Machine-learning estimates, not calculations

P4/nmm ZrSiSe(001) on P4/mmm CuAu(001)
functional: ML-estimated r2SCAN+rVV10
work of separation: 1.43 J/m²

TbMg(111) (Pm-3m) on top of Fe(110) (Im-3m)
functional: ML-estimated r2SCAN+rVV10
work of separation: 2.97 J/m²

FeCo(110) (Pm-3m) on top of NdMg2(100) (Fd-3m)
functional: ML-estimated r2SCAN+rVV10
work of separation: 2.89 J/m²

Pm-3m BaNbO3(100) on Pnma LaYO3(001)
functional: ML-estimated r2SCAN+rVV10
remark: this method failed a lab check: work of separation
work of separation: 1.61 J/m²